Properties predicted by machine learning.

* melt-quenched amorphous lanthanum silicon magnesium oxide (La0.47Si0.46Mg0.07O1.695): ML-r²SCAN+rVV10 (remark: a learned potential made the glass) Young's modulus (Y) 79 GPa
* melt-quenched amorphous silicon potassium sodium boron oxide (Si0.45K0.28Na0.14B0.13O1.305): ML-r²SCAN+rVV10 (remark: a learned potential made the glass) Young's modulus (Y) 34 GPa
* melt-quenched amorphous Te-Sb-Se-As (29 at.% Sb, 28 at.% Se and 5 at.% As, balance Te): ML-r²SCAN+rVV10 (remark: a learned potential made the glass) Young's modulus (Y) 20 GPa
* melt-quenched amorphous boron calcium oxide (B0.72Ca0.28O1.36): ML-r²SCAN+rVV10 (remark: a learned potential made the glass) Young's modulus (Y) 59 GPa
* melt-quenched amorphous hafnium lutetium tantalum aluminum oxide (Hf0.5Lu0.18Ta0.17Al0.15O1.92): ML-r²SCAN+rVV10 (remark: a learned potential made the glass) Young's modulus (Y) 134 GPa
* melt-quenched amorphous BiAlON (37.7 at.% Bi, 8.3 at.% Al, 24.3 at.% O and 29.7 at.% N): ML-r²SCAN+rVV10 (remark: a learned potential made the glass) Young's modulus (Y) 53 GPa
* melt-quenched amorphous yttrium zirconium silicon oxide (Y0.44Zr0.37Si0.19O1.78): ML-r²SCAN+rVV10 (remark: a learned potential made the glass) Young's modulus (Y) 115 GPa
* melt-quenched amorphous Zr-N-Si (33 at.% N and 25 at.% Si, balance Zr): ML-r2SCAN meta-GGA (remark: a learned potential made the glass; the modulus is about 15% above a fully relaxed glass's) Young's modulus (Y) 164 GPa
* melt-quenched amorphous Ge-Si-O (cation ratio Ge:Si = 57:43): ML-r²SCAN+rVV10 (remark: a learned potential made the glass) Young's modulus (Y) 53 GPa
* melt-quenched amorphous titanium zinc niobium oxide (Ti0.46Zn0.29Nb0.25O1.835): ML-r²SCAN+rVV10 (remark: a learned potential made the glass) Young's modulus (Y) 101 GPa
* glassy SiO2-La2O3 (molar ratio 88.3:11.7): ML-r²SCAN+rVV10 (remark: a learned potential made the glass) Young's modulus (Y) 65 GPa
* a-Fe-Al-Co-Zr (26 at.% Al, 22 at.% Co and 12 at.% Zr, balance Fe): ML-r2SCAN meta-GGA (remark: a learned potential made the glass; the modulus is about 15% above a fully relaxed glass's) Young's modulus (Y) 131 GPa
* melt-quenched amorphous Mg-Se-Ga-Sb (32 at.% Se, 17 at.% Ga and 9 at.% Sb, balance Mg): ML-r²SCAN+rVV10 (remark: a learned potential made the glass) Young's modulus (Y) 53 GPa
* amorphous N96Zr4 oxynitride with 19% N: ML-r²SCAN+rVV10 (remark: a learned potential made the glass) Young's modulus (Y) 39 GPa
* amorphous Fe57Hf33Ti10 oxide: ML-r²SCAN+rVV10 (remark: a learned potential made the glass) Young's modulus (Y) 118 GPa
* melt-quenched amorphous Ca2C3 (mass density 2.624 g cm⁻³): ML-r²SCAN+rVV10 (remark: a learned potential made the glass) Young's modulus (Y) 97 GPa
* melt-quenched amorphous Si-Te-O (cation ratio Si:Te = 75:25): ML-r²SCAN+rVV10 (remark: a learned potential made the glass) Young's modulus (Y) 57 GPa
* melt-quenched amorphous silicon hafnium potassium oxide (Si0.44Hf0.3K0.26O1.61): ML-r²SCAN+rVV10 (remark: a learned potential made the glass) Young's modulus (Y) 59 GPa
* amorphous Ge48Sn4Te48: ML-r²SCAN+rVV10 (remark: a learned potential made the glass) Young's modulus (Y) 31 GPa
* melt-quenched amorphous Se-Ge-P (41 at.% Ge and 13 at.% P, balance Se): ML-r²SCAN+rVV10 (remark: a learned potential made the glass) Young's modulus (Y) 30 GPa
* melt-quenched amorphous C:H (22 at.% H, mass density 2.298 g cm⁻³): ML-r²SCAN+rVV10 (remark: a learned potential made the glass) Young's modulus (Y) 287 GPa
* amorphous Zr96W4 oxide: ML-r²SCAN+rVV10 (remark: a learned potential made the glass) Young's modulus (Y) 135 GPa
* amorphous Ti37La32Al31 oxide: ML-r²SCAN+rVV10 (remark: a learned potential made the glass) Young's modulus (Y) 104 GPa
* melt-quenched amorphous SiLaGeBON (21 at.% Si, 8 at.% La, 5.7 at.% Ge, 3.4 at.% B, 44.5 at.% O and 17.3 at.% N): ML-r²SCAN+rVV10 (remark: a learned potential made the glass) Young's modulus (Y) 89 GPa